orthorhombic Ca₂NiCuGa₄ in Amm2, orthorhombic | ML-r2SCAN | ħω_p: 4.71 eV
tetragonal La₄Mg₃Mn in I4/mmm, tetragonal | ML-r2SCAN | ħω_p: 2.58 eV
Y₂C(0001) [R3̄m]/Si₂CN₄(100) [Aea2] contact | ML-r2SCAN+rVV10 with HSE06 band edges (remark: this method failed a lab check) | Schottky barrier height for electrons: 2.32 eV
cubic Er₂BeSe₄ in Fd3̄m, cubic, point defect Fe(Be) | ML-DD-RSH-CAM (remark: further charges may be stable; 4f levels left out) | (1-/0) acceptor level above the valence band: 1.94 eV
Tl(0001) coating on LiYF₄(101) | ML-r2SCAN+rVV10 (remark: this method failed a lab check) | ideal work of separation: 0.28 J m⁻²
orthorhombic ScFeIr in Imma, orthorhombic, (010) facet | ML-r2SCAN | E_vac − E_F: 3.90 eV
junction between In₀.₆₈₇₅Al₀.₁₈₇₅Ga₀.₁₂₅As and In₀.₇₅Al₀.₂₅As₀.₈₁₂₅P₀.₁₈₇₅, pseudomorphic on GaSb(001) | ML-HSE06 with spin–orbit coupling (remark: this method failed a lab check) | valence-band offset (In₀.₆₈₇₅Al₀.₁₈₇₅Ga₀.₁₂₅As minus In₀.₇₅Al₀.₂₅As₀.₈₁₂₅P₀.₁₈₇₅): 0.08 eV
orthorhombic YAuRu₂O₆ in Aea2, orthorhombic | ML-PBEsol | rigidity modulus: 63 GPa
amorphous (In₂O₃)₀.₅₁₇(Ga₂O₃)₀.₁₅(SiO₂)₀.₁₆₇(ZnO)₀.₁₆₇ | ML-r2SCAN+rVV10 (remark: a learned potential made the glass) | formation energy: -1.94 eV per atom
film of Y₂BiO₂(101) [I4/mmm] on BaSnO₃(100) [Pm3̄m], fit 3 | ML-r2SCAN+rVV10 (remark: this method failed a lab check) | ideal work of separation: 2.13 J m⁻²
hexagonal HoCo₃Ga₂ in P6/mmm, hexagonal, (0001) facet | ML-r2SCAN | surface energy γ: 1.78 J m⁻²
stack with a mixed oxide of silver (75%) and beryllium (25%) between amorphous SiO₂ and amorphous HfO₂ | ML-r2SCAN (remark: a learned potential made the glass; this method failed a lab check; the HfO2 is largely crystalline) | threshold voltage shift: -0.816 V
orthorhombic Mn₅V₂S₄O₂₀ in C222₁, orthorhombic, at 300 K | ML-r2SCAN+U | lattice thermal conductivity κ_l in the absence of isotopic disorder: 1.36 W/(m·K)
TiAl₃/In₂AsP(001) Schottky contact | ML-r2SCAN with HSE06 band edges (remark: this method failed a lab check) | Schottky barrier height for electrons: -0.14 eV
CaMnBi in P63/mmc, Sn on Bi's site, in the growth that favours it most | ML-r2SCAN with HSE06 band edges (remark: further charges may be stable) | formation energy with the Fermi level at midgap: 0.02 eV
orthorhombic Sr₃TiH₂ in Cmcm, orthorhombic | ML-r2SCAN (remark: without LO-TO splitting) | highest Γ-point phonon frequency: 938 cm⁻¹